{"formula": "BaSeO4", "sg": "#31", "xc": "ML-r2SCAN", "highest shear-mode piezoelectric charge coefficient [pC/N]": 17}
{"formula": "YInMg2O2Se2", "sg": "#99", "xc": "ML-r2SCAN", "highest shear-mode piezoelectric charge coefficient [pC/N]": 27}